Surrogate-model predictions

C2/c NdNbO4(010) on Pna21 CdP2(100) | estimated r²SCAN+rVV10 | work of separation W_sep 0.68 J/m^2
film of P6/mmm YSi₂(10-10) on I4₁/amd ScPO₄(110) | estimated r²SCAN+rVV10 (remark: this method failed a lab check: work of separation) | work of separation W_sep 0.34 J/m^2
P63/mmc Er(0001) on 4H SiC(10-10) | estimated r²SCAN+rVV10 (remark: this method failed a lab check: work of separation) | work of separation W_sep 3.91 J/m^2
film of P4₂/mnm IrO₂(100) on Pnma BaH₂(100) | estimated r²SCAN+rVV10 (remark: this method failed a lab check: work of separation) | work of separation W_sep 2.98 J/m^2
film of Fm-3m Li₃Sb(111) on R-3 CaMgC₂O₆(10-14) | estimated r²SCAN+rVV10 | work of separation W_sep 0.78 J/m^2
I4/mmm WSi2(001) on Fm-3m K2O(111) | estimated r²SCAN+rVV10 (remark: this method failed a lab check: work of separation) | work of separation W_sep 0.5 J/m^2
film of Pm-3m ZrIr₃(111) on Fm-3m Cu(111) | estimated r²SCAN+rVV10 | work of separation W_sep 3.82 J/m^2
Pm-3m ThRh3(111) on Pm-3m Ti3AlN(100) | estimated r²SCAN+rVV10 | work of separation W_sep 3.73 J/m^2
Pm-3m YZn(100) on Pnma BaH2(001) | estimated r²SCAN+rVV10 (remark: this method failed a lab check: work of separation) | work of separation W_sep 1.16 J/m^2
P63mc MgTe(11-20) on F-43m BeSe(110) | estimated r²SCAN+rVV10 | work of separation W_sep 0.21 J/m^2
film of P4/mmm CuAu(110) on Im-3m Na(100) | estimated r²SCAN+rVV10 | work of separation W_sep 1.41 J/m^2
film of Fm-3m Co₂FeAl(110) on P6₃/mmc YSF(10-10) | estimated r²SCAN+rVV10 (remark: this method failed a lab check: work of separation) | work of separation W_sep 1.37 J/m^2
film of P-3m1 Tm₂O₂S(0001) on P2₁2₁2₁ ZnO₂H₂(010) | estimated r²SCAN+rVV10 | work of separation W_sep 1.2 J/m^2
film of P6₃/mmc Sr(10-10) on Fm-3m SrF₂(111) | estimated r²SCAN+rVV10 (remark: this method failed a lab check: work of separation) | work of separation W_sep 0.5 J/m^2
film of Pnnm NiSb₂(010) on P-31m BaSb₂O₆(10-11) | estimated r²SCAN+rVV10 (remark: this method failed a lab check: work of separation) | work of separation W_sep 0.66 J/m^2
film of I4/mcm Mo₂B(001) on Fm-3m KCl(100) | estimated r²SCAN+rVV10 (remark: this method failed a lab check: work of separation) | work of separation W_sep 0.46 J/m^2